Machine-learning estimates, not calculations

According to surrogate r²SCAN+rVV10, a film of Pd (100) on CrB (021) has a work of separation of 5.85 J/m².